Rough figures, taken from calculations and perturbed at random.

In this work, the transition level above valence band (+2/0) for P on C's site next to P on C's site in C (Fd-3m) (remark: P_C–P_C(0) has rearranged away from the named sites; the host may rearrange around P_C–P_C(0)) at the approximate HSE06 level is 2.69 eV.
In the case of the W(C) alloy at 700 K, the free energy of segregation to grain boundaries from approximate r2SCAN is about -2.89 eV.
Evaluating the energy relative to the main interface site (in place of Ge, in the interior of Ge) for Te in place of Ge or Si at the interface of Ge on Si(001) (1.69×10¹⁴ per cm²) with approximate r2SCAN gives about 0.14 eV.
Note on In0.4375Ga0.5625Sb/InSb on In0.6875Al0.3125Sb(001) (remark: a layer has next to no gap): hole barrier from the first layer into the second with approximate HSE06 + spin-orbit coupling is about 0.13 eV.
